tetragonal La2BiN in #129
functional: ML-r2SCAN+rVV10
remark: probably metallic, and in good metals electrons carry most of the heat
κ_ph,min: 0.43 W m-1 K-1

cubic Hf3Ta4O12 in #204
functional: ML-r2SCAN
κ_ph,min: 1.2 W m-1 K-1

hexagonal La6NiMg2 in #189
functional: ML-r2SCAN
remark: probably metallic, and in good metals electrons carry most of the heat
κ_ph,min: 0.34 W m-1 K-1

SrGa4Pd3Pt3 in P-6m2
functional: ML-r2SCAN
remark: probably metallic, and in good metals electrons carry most of the heat
κ_ph,min: 0.69 W m-1 K-1

hexagonal Y3ZnAgAuIn3 in #174
functional: ML-r2SCAN
remark: probably metallic, and in good metals electrons carry most of the heat
κ_ph,min: 0.59 W m-1 K-1

Ag5Ge in Cmmm
functional: ML-r2SCAN
remark: probably metallic, and in good metals electrons carry most of the heat
κ_ph,min: 0.54 W m-1 K-1

K2SO4 in Fddd
functional: ML-r2SCAN
κ_ph,min: 0.8 W m-1 K-1

tetragonal YAg8Cu4 in #139
functional: ML-r2SCAN
remark: probably metallic, and in good metals electrons carry most of the heat
κ_ph,min: 0.65 W m-1 K-1